Rb3AcF6 in P21/c; ML-DFT-r2SCAN; G 9.3 GPa